Machine-learning estimates, not calculations

| Crystal | Case | Method | Energy lowering upon pairing, Mg_Hf(0) + Re_Hf(+3) → Mg_Hf–Re_Hf(+3) [eV] |
|---|---|---|---|
| baddeleyite-type HfO2 | nearest-neighbor pair of substitutional Re on the Hf sublattice and a Mg atom occupying a Hf site | surrogate HSE06 | 0.27 |